ML estimates for known or invented materials.

1. NaIn(SeO₃)₂ (space group Pnma, no. 62): ML-HSE06 predicted band gap 4.9 eV
2. lanthanum monosilicide (LaSi) (space group Pnma, no. 62): ML-r²SCAN bulk modulus 70 GPa
3. Sr₃VAs₂ (space group I4mm, no. 107): ML-r²SCAN formation energy -0.9 eV/atom
4. BaInSe₂ (space group Amm2, no. 38): ML-r2SCAN+rVV10 formation energy -1.5 eV/atom
5. amorphous Ta₂₆.₃Zn₁.₈La₁.₈O₇₀.₁: ML-r2SCAN with HSE06's shift (remark: a learned potential made the glass; this method failed a lab check) predicted Tauc gap 4.7 eV
6. Rb₂MgCdAs₂ (space group P4̄m2, no. 115), H in an interstitial position: an ML model of the study of a defect (r2SCAN, against HSE06's band edges) (remark: further charges may be stable) defect's formation energy in mid-gap, under the growth that favours it 1.4 eV
7. Sc₃ZrAs₄ (space group Pm3̄m, no. 221): ML-r²SCAN phonon-limited resistivity at 300 K 18 μΩ cm
8. P63/mcm Ti5Si3(10-10) on Fd-3m C(111), fit 3: ML-r2SCAN+rVV10 with HSE06 band edges (remark: this method failed a lab check) electron barrier 4.2 eV
9. Ta₅OsRu₂C₇ (space group P2/m, no. 10): ML-r²SCAN shear modulus 196 GPa
10. YF₃(010) (β-YF3 structure) with a CoAl(110) overlayer: ML-r2SCAN+rVV10 with HSE06 band edges electron barrier 3.7 eV
11. zinc blende lithium bromide, (111) surface plane: ML-r2SCAN+rVV10 ionization energy 7.2 eV
12. CeRhSi₃ (space group I4mm, no. 107): ML-PBEsol formation energy -0.8 eV/atom
13. DyPS₄ (space group I4₁/acd, no. 142): ML-r²SCAN (remark: without LO-TO splitting) highest zone-center phonon frequency 605 cm-1
14. Na₃Cd₂SbO₆ (space group C2/c, no. 15), H in an interstitial position: ML-HSE06 (remark: further charges may be stable) transition level above valence band (+1/0) 3.0 eV
15. cubic AlAs(110)/tetragonal BaSrTi₂O₆(110) [perovskite (100)], lattice match 2: ML-r2SCAN+rVV10 with HSE06 band edges valence offset (film less substrate) 2.7 eV
16. MgCd₂ZnTe₄ (space group I4̄, no. 82), Cr on the Te site: ML-r2SCAN+rVV10 with HSE06 band edges (remark: further charges may be stable) transition level above valence band (0/-1) 1.2 eV
17. NaIrF₆ (space group I4̄m2, no. 119): ML-HSE06 predicted band gap 2.2 eV
18. CaCu₃Ag₃S₂O₁₀ (space group Cmcm, no. 63), vacancy-mediated Ca self-diffusion, ion charge: 2, path: the easiest: ML-HSE06 on a learned potential's paths migration barrier 1.5 eV
19. K2VTe3O12 (space group R-3m): ML-r²SCAN hole mass 11 m_e
20. Ir(111) on Al-ended Ta2AlC(0001) (211 MAX structure): ML-r2SCAN+rVV10 (remark: this method failed a lab check) work of separation 5.1 J/m²
21. CaCu5-type YCo₅(101̄0)/cubic CeO₂(111) interface: ML-r2SCAN+rVV10 with HSE06 band edges (remark: this method failed a lab check) electron barrier 0.8 eV
22. LiAlTi₂O₆ (space group C2, no. 5), (401̄) surface plane: ML-r²SCAN ionization energy 7.2 eV
23. TiNbC₂ (space group P4/mmm, no. 123), Nb–Ti antisite pair, charge: 0: ML-r²SCAN energy to exchange two nearby atoms 0.0 eV
24. TaFeRuAl (space group F4̄3m, no. 216): ML-HSE06 predicted band gap 1.0 eV